A fitted model's guesses for possibly hypothetical materials (not calculations)

Q: What does ML-r²SCAN with HSE06 band edges give for the point defect v_O in YSbO4 (P-1, triclinic) (at the allowed chemical potentials that minimize its formation energy) (remark: further charges may be stable)?
A: The ΔH_f (E_F = E_VBM + E_g/2) is 0.90 eV.

Task: estimate the ML-r²SCAN+rVV10 with HSE06 band edges result for interstitial N in C11H12ClNO4S (P-1) (in the growth that favours it most) (remark: further charges may be stable).
Answer: ΔH_f (E_F = E_VBM + E_g/2) 2.96 eV